Compound  Space group  Functional  Estimated band gap [eV]
Cu3Ti  C2/c  ML-DFT (r2SCAN)  0.00